{"compound": "Ge2PdO6", "space_group": "P-31m, trigonal", "method": "ML-r²SCAN", "estimated energy band gap [eV]": 1.71}
{"compound": "NiTaO", "space_group": "P4/nmm, tetragonal", "method": "ML-r²SCAN", "estimated energy band gap [eV]": 0.00}
{"compound": "Sr3In2O5Cl2", "space_group": "P42/mnm, tetragonal", "method": "ML-r2SCAN+rVV10", "estimated energy band gap [eV]": 2.55}
{"compound": "CsLa(CO3)2", "space_group": "C2/c, monoclinic", "method": "ML-r²SCAN", "estimated energy band gap [eV]": 4.89}